| formula | theory | work of separation without relaxation [J/m^2] |
|---|---|---|
| Rh(100)/ML HfS2 | ML-r²SCAN+rVV10 | 2.02 |
| W(100)/ML SnS | ML-r²SCAN+rVV10 | 4.72 |
| Fe(100)/ML WSSe (S side down) | ML-r²SCAN+rVV10 | 1.27 |
| NiTe2/ML WSSe (Se side down) | ML-r²SCAN+rVV10 | 0.30 |
| monolayer α-In2Se3 (octahedral In down) on IrO2(110) | ML-r²SCAN+rVV10 | 0.96 |
| Pd(100)/ML BiOBr | ML-r²SCAN+rVV10 | 0.80 |
| HfN(100)/ML α-In2Se3 (octahedral In down) | ML-r²SCAN+rVV10 | 2.49 |
| monolayer MoTe2 on Al(100) | ML-r²SCAN+rVV10 | 0.41 |
| Pb(111)/ML MoSe2 | ML-r²SCAN+rVV10 | 0.43 |
| Ru(10-11)/ML Bi2Se3 | ML-r²SCAN+rVV10 | 4.14 |
| Bi(01-12)/ML HfSe2 | ML-r²SCAN+rVV10 | 0.34 |
| monolayer GeS on HfSiS | ML-r²SCAN+rVV10 | 0.32 |